Rough figures, taken from calculations and perturbed at random

monoclinic HfO2, substitutional Sn on the Hf site and C on the O sublattice side by side / approximate HSE06 / binding energy (positive if they attract) (Fermi level at mid-gap): 1.32 eV